Neural-network predictions for real and hypothetical materials (not calculations).

We ran an ML model of the study of adsorption in HSE06 (starting from r2SCAN's structures) on a Ni4Pt9Sr11(110) slab (space group Cmmm) and found that its HSE06-calculated oxygen adsorption energy ΔE_O is -1.03 eV.

When a dilute Ir impurity in Ag is calculated with ML-r2SCAN meta-GGA, the solution energy E_sol (elemental solute reference) is 1.64 eV.

We ran ML-r2SCAN+rVV10 with HSE06 band edges on trigonal TiTe2(0001)/α-CaF2(111) (remark: this method failed a lab check) and found that its Schottky barrier to the conduction band is 4.84 eV.

We ran ML-r2SCAN meta-GGA on a BiO7Tm3(011) slab (space group Cmcm) (remark: 4f levels left out) and found that its VBM depth below vacuum is 6.13 eV.

We ran ML-r2SCAN meta-GGA on Ga4La6OsPd3Si (space group I-4c2) and found that its incompressibility is 70 GPa.

We ran ML-r2SCAN+U on CuK3O2 (space group Fdd2) and found that its hole effective mass mh* is 12.5 m0.

When Br5Cl2I5Pb6 (space group P2_1) is calculated with ML-r2SCAN+rVV10, the modulus of elasticity in shear is 8.6 GPa.

We ran ML-r2SCAN meta-GGA on Al3Mg2Pt2 (space group C2/m) and found that its ΔHf is -0.81 eV/atom.

When largely disordered IrNb on amorphous HfO2 with 4.5 O/nm² between them is calculated with ML-r2SCAN meta-GGA (remark: a learned potential made the glass; this method failed a lab check), the metal gate effective work function is 4.46 eV.

When monolayer SnSe on Cr(110) is calculated with ML-r2SCAN+rVV10 with HSE06 band edges (remark: this method failed a lab check), the Schottky barrier to the conduction band is 0.78 eV.

We ran an ML model of the study of adsorption in HSE06 (starting from r2SCAN's structures) on the (11-2) surface of Ta2RhSi2 (space group C2/m) and found that its HSE06-calculated oxygen adsorption energy ΔE_O is -1.83 eV.

When V on Y's site in Y2O3 (space group C2/m) is calculated with ML-r2SCAN with HSE06 band edges (remark: further charges may be stable), the (+/0) donor level above the valence band is 2.68 eV.

When amorphous Ge24As6Se70 is calculated with ML-r2SCAN+D3 (remark: a learned potential made the glass), the formation energy E_f is -0.13 eV/atom.

When tetragonal YSi2(101)/rhombohedral La4Ti3O12(0001) is calculated with ML-r2SCAN+rVV10 with HSE06 band edges (remark: this method failed a lab check), the Schottky barrier to the conduction band is 0.45 eV.

We ran ML-r2SCAN meta-GGA on a-SiO2/(Nb,Eu)Ox/a-HfO2 (Nb:Eu = 75:25 in the interlayer) (remark: a learned potential made the glass; this method failed a lab check; the HfO2 is largely crystalline) and found that its threshold voltage shift is -0.209 V.

We ran ML-r2SCAN with HSE06's shift on melt-quenched amorphous GaGeS (atomic ratio Ga:Ge:S = 36:52:12) (remark: a learned potential made the glass; this method failed a lab check) and found that its estimated Tauc optical gap is 0.71 eV.

When the crystalline Pd3Tc/a-ZrO2 interface is calculated with ML-r2SCAN meta-GGA (remark: a learned potential made the glass), the unrelaxed work of adhesion is 1.72 J/m².

We ran ML-r2SCAN meta-GGA on a neutral Be vacancy in Zn4BeO5 (space group Imm2) (Be-rich) and found that its defect formation enthalpy ΔHf is 8.21 eV.

We ran an ML model of the study of a defect (r2SCAN+rVV10, against HSE06's band edges) on the H_{i} defect in S2Si (space group P-3m1) (remark: further charges may be stable) and found that its defect formation energy at mid-gap under the most favorable growth conditions is 1.00 eV.

When a ZrSiS contact to 1L SnS is calculated with ML-r2SCAN+rVV10 with HSE06 band edges (remark: this method failed a lab check), the Schottky barrier to the conduction band is 1.63 eV.

We ran ML-r2SCAN+rVV10 with HSE06 band edges on Fm-3m Ca(100) on I4/mmm Sr2ZnN2(001) (remark: this method failed a lab check) and found that its Schottky barrier to the conduction band is 0.19 eV.

When the (2-1-16) surface of CaGe(BO3)2 (space group R-3) is calculated with ML-r2SCAN meta-GGA, the E_surf is 0.95 J/m².

When MnRh3 (space group I4/mmm) is calculated with ML-r2SCAN meta-GGA, the estimated bandgap is 0.00 eV.

We ran ML-r2SCAN meta-GGA on LiAlAgH6Pd (space group Cm) and found that its modulus of elasticity in shear is 20.8 GPa.